At the ML-r2SCAN+U and HSE06 level, Mn₂V₄Cr₂H₃Cl₃O₁₇ (space group Fdd2) shows a static permittivity of 8.7. According to ML-r2SCAN, with HSE06's ε∞, alpha-gadolinium metaborate has a static permittivity of 8.6. At the ML-r2SCAN and r2SCAN+rVV10 level, ordered In₀.₇₅Ga₀.₂₅P (space group P4̄3m) shows a static permittivity of 12.4. According to ML-r2SCAN+U and HSE06, TeB2O4 (space group C2/c) has a static permittivity of 11.2. According to ML-r2SCAN, Li₃RhH₄ (space group Cmcm) has a static permittivity of 22.2. According to ML-r2SCAN+U and HSE06, Zr₃CrSn₈Cl₂₇F₉ (space group C2) has a static permittivity of 13.7. According to ML-r2SCAN+rVV10, CdIn₃PSe₄ (space group R3m) has a static permittivity of 10.1. According to ML-r2SCAN and r2SCAN+rVV10, SnMoO₅ (space group Pbcn) has a static permittivity of 12.9. At the ML-PBEsol+U level, CoPdO₃ (space group R3̄) shows a static permittivity of 15.9. At the ML-r2SCAN+rVV10 level, Lu₃NbSeI₁₀ (space group P6₃/mmc) shows a static permittivity of 7.5. According to ML-r2SCAN, Li₃POS₃ (space group Cmc2₁) has a static permittivity of 6.20. At the ML-r2SCAN level, BeBCN₃ (space group P6₃/m) shows a static permittivity of 6.02. At the ML-r2SCAN level, SrB₂ThO₆ (space group I4/mmm) shows a static permittivity of 14.3. At the ML-r2SCAN+U, with HSE06's ε∞ level, Gd18Cu4Se5O44 (space group R-3) shows a static permittivity of 18.3. At the ML-r2SCAN and r2SCAN+rVV10 level, FS₃ (space group P2₁/m) shows a static permittivity of 5.47. At the ML-r2SCAN and HSE06 level, CaCu(SeO3)2 (space group C2/c) shows a static permittivity of 7.5.